Calculated results with some random noise added

We ran approximate hybrid DFT (HSE06) on La on Hf's site next to La on Hf's site in HfO2 (Pca21) (remark: the host may rearrange around La_Hf–La_Hf(+2); the host may rearrange around La_Hf(+2)) and found that its binding energy for Fermi level at the host's own trapped hole's level (energy cost of separating the pair) is 0.45 eV.